Estimated by a model fitted to DFT

CdTe (cadmium telluride), interstitial vanadium diffusion, +2 charge state by surrogate DFT (r2SCAN) => migration barrier 0.98 eV
BeO (beryllium oxide) (P6_3mc), interstitial Hf diffusion, wurtzite, +4 charge state by ML-predicted hybrid DFT (HSE06) => migration barrier 2.85 eV
InGaZnO4 (indium gallium zinc oxide) (P2/m), (Ti_Ga–Ta_Ga) defect complex, chemically ordered alloy by estimated hybrid DFT (HSE06) => E_bind for (Ta_Ga-Ti_Ga)[3+] from Ta_Ga[2+] + Ti_Ga[1+] (positive means attraction) -0.45 eV
Al2O3 (aluminum oxide) (R-3c), interstitial P diffusion, corundum, +1 charge state by ML-predicted DFT (r2SCAN) => migration barrier 1.98 eV
AlN (aluminum nitride), interstitial Mo diffusion, +1 charge state by estimated DFT (r2SCAN) => migration barrier 2.03 eV
ZrSiO4 (I4_1/amd), (Mo_Zr–Al_Si) defect complex by estimated hybrid DFT (HSE06) => E_bind for (Al_Si-Mo_Zr)[1−] from Al_Si[1−] + Mo_Zr[0] (positive means attraction) 0.14 eV
monoclinic ZrO2 (P21/c), Hf on Zr's site next to Li on Zr's site by estimated hybrid DFT (HSE06) => E_bind for EF at the CBM (positive means attraction) 0.05 eV
monoclinic Ga2O3, (Ni_Ga–Cu_Ga) defect complex by ML-estimated hybrid DFT (HSE06) (remark: shallow levels aren't counted) => (2−/3−) CTL above the VBM 3.32 eV
3C-SiC (F-43m), interstitial F next to interstitial F by ML-estimated hybrid DFT (HSE06) => E_bind for (F_i-F_i)[2+] from F_i[1+] + F_i[1+] (positive means attraction) 1.16 eV
AlAs (aluminum arsenide), interstitial O diffusion, -2 charge state by surrogate DFT (r2SCAN) => migration barrier 2.01 eV
MgO (Fm-3m), Ge on Mg's site next to interstitial Cr by surrogate hybrid DFT (HSE06) => E_bind for (Ge_Mg-Cr_i)[4+] from Ge_Mg[2+] + Cr_i[2+] (positive means attraction) -1.3 eV
diamond-cubic Ge (Fd-3m), Ca on Ge's site next to Sn on Ge's site by estimated hybrid DFT (HSE06) => E_bind for (Ca_Ge-Sn_Ge)[2−] from Ca_Ge[2−] + Sn_Ge[0] (positive means attraction) -0.14 eV
GaP (gallium phosphide), (Cl_i–Na_Ga) defect complex by surrogate hybrid DFT (HSE06) => E_bind for (Na_Ga-Cl_i)[3−] from Na_Ga[2−] + Cl_i[1−] (positive means attraction) -0.09 eV
monoclinic HfO2, (Li_i–F_O) defect complex by estimated hybrid DFT (HSE06) => E_bind for EF at midgap (positive means attraction) -0.19 eV
alpha-quartz SiO2 (P3221), Al on Si's site next to interstitial Li by ML-hybrid DFT (HSE06) (remark: shallow levels aren't counted) => (1+/0) CTL above the VBM 0.31 eV
cubic Y2O3 (Ia-3), (Si_Y–La_Y) defect complex by ML-hybrid DFT (HSE06) (remark: shallow levels aren't counted) => (1+/1−) CTL above the VBM 4.69 eV
ZnO (zinc oxide), (Sb_Zn–Cl_O) defect complex by surrogate hybrid DFT (HSE06) => E_bind for (Cl_O-Sb_Zn)[4+] from Cl_O[1+] + Sb_Zn[3+] (positive means attraction) -1.69 eV
diamond cubic Si (Fd-3m), interstitial Cr next to interstitial Li by ML-estimated hybrid DFT (HSE06) (remark: shallow levels aren't counted) => (2+/1+) CTL above the VBM 0.63 eV
GaN (gallium nitride), (Te_N–Ge_Ga) defect complex by surrogate hybrid DFT (HSE06) => E_bind for EF at midgap (positive means attraction) -0.57 eV
GaAs (gallium arsenide), (W_Ga–Se_As) defect complex by ML-estimated hybrid DFT (HSE06) (remark: shallow levels aren't counted) => (1+/0) CTL above the VBM 0.88 eV
α-SnO (P4/nmm), (Li_i–Be_Sn) defect complex by ML-predicted hybrid DFT (HSE06) => E_bind for EF at the CBM (positive means attraction) 0.91 eV
2H-MoS2, (Si_Mo–Re_Mo) defect complex by surrogate hybrid DFT (HSE06) => E_bind for neutral defects (positive means attraction) 1.05 eV
A-type La2O3, (Be_i–V_O) defect complex by ML-predicted hybrid DFT (HSE06) (remark: shallow levels aren't counted) => (2+/1+) CTL above the VBM 4.28 eV
h-BN (P63/mmc), P on N's site next to W on B's site by ML-estimated hybrid DFT (HSE06) (remark: shallow levels aren't counted) => (1+/0) CTL above the VBM 3.74 eV